ML-r²SCAN+rVV10 predicts that C8Li14CdO12 (space group P-1) has an estimated least direct gap of 3.03 eV.
ML-DFT (r2SCAN) gives Sr3TlMnO6 (space group R-3c) (at 300 K) a lattice thermal conductivity of 3.40 W/(m K).